NbAl₃/O-terminated diamond(110) metal-semiconductor junction
functional: ML-r²SCAN with HSE06 band edges
remark: this method failed a lab check
electron barrier: 3.08 eV

HfB₂/N-terminated diamond(111) metal-semiconductor junction
functional: ML-r²SCAN with HSE06 band edges
remark: this method failed a lab check
electron barrier: 1.86 eV

YGa/O-terminated diamond(111) metal-semiconductor junction
functional: ML-r²SCAN with HSE06 band edges
remark: this method failed a lab check
electron barrier: 4.14 eV

EuSi₂/β-Ga₂O₃(100) metal-semiconductor junction
functional: ML-r²SCAN with HSE06 band edges
remark: this method failed a lab check
electron barrier: 0.06 eV

Ti2In5 on SiGe(001)
functional: ML-r²SCAN with HSE06 band edges
remark: this method failed a lab check
electron barrier: 0.59 eV

Nb₃Sb/GaP(110) metal-semiconductor junction
functional: ML-r²SCAN with HSE06 band edges
remark: this method failed a lab check
electron barrier: 1.16 eV

Ni₂B/3C-SiC(100) metal-semiconductor junction
functional: ML-r²SCAN with HSE06 band edges
remark: this method failed a lab check
electron barrier: 0.64 eV

YSe on AlGaN2(0001)
functional: ML-r²SCAN with HSE06 band edges
remark: this method failed a lab check
electron barrier: 1.14 eV

Ti2Pd3 on c-BN(001)
functional: ML-r²SCAN with HSE06 band edges
remark: this method failed a lab check
electron barrier: 3.17 eV

ZrOs/In₂AsP(001) metal-semiconductor junction
functional: ML-r²SCAN with HSE06 band edges
remark: this method failed a lab check
electron barrier: -0.15 eV

WIr/α-Ga₂O₃(0001) metal-semiconductor junction
functional: ML-r²SCAN with HSE06 band edges
remark: this method failed a lab check
electron barrier: 0.98 eV

PtTe/GaN(10-10) metal-semiconductor junction
functional: ML-r²SCAN with HSE06 band edges
remark: this method failed a lab check
electron barrier: 1.43 eV

BeCu/AlGaN₂(0001) metal-semiconductor junction
functional: ML-r²SCAN with HSE06 band edges
remark: this method failed a lab check
electron barrier: 1.21 eV

HfGe/GaN(0001) metal-semiconductor junction
functional: ML-r²SCAN with HSE06 band edges
remark: this method failed a lab check
electron barrier: 0.66 eV

Rh₃Se₈/Si(111) metal-semiconductor junction
functional: ML-r²SCAN with HSE06 band edges
remark: this method failed a lab check
electron barrier: 0.35 eV

MoN/c-BN(001) metal-semiconductor junction
functional: ML-r²SCAN with HSE06 band edges
remark: this method failed a lab check
electron barrier: 3.89 eV

Al/F-terminated diamond(100) metal-semiconductor junction
functional: ML-r²SCAN with HSE06 band edges
remark: this method failed a lab check
electron barrier: 1.14 eV

VGe₂/3C-SiC(110) metal-semiconductor junction
functional: ML-r²SCAN with HSE06 band edges
remark: this method failed a lab check
electron barrier: 0.53 eV

TiIr/O-terminated diamond(100) metal-semiconductor junction
functional: ML-r²SCAN with HSE06 band edges
remark: this method failed a lab check
electron barrier: 3.23 eV

VPd3 on SiGe(110)
functional: ML-r²SCAN with HSE06 band edges
remark: this method failed a lab check
electron barrier: 0.77 eV

ScNiSi on AlN(0001)
functional: ML-r²SCAN with HSE06 band edges
remark: this method failed a lab check
electron barrier: 2.87 eV

TaPt₃/CdS(10-10) metal-semiconductor junction
functional: ML-r²SCAN with HSE06 band edges
remark: this method failed a lab check
electron barrier: 0.31 eV

LaPd5 on Si(001), with segregated In
functional: ML-r²SCAN with HSE06 band edges
remark: this method failed a lab check
electron barrier: 0.59 eV

Ni₂Si/AlN(0001) metal-semiconductor junction
functional: ML-r²SCAN with HSE06 band edges
remark: this method failed a lab check
electron barrier: 2.72 eV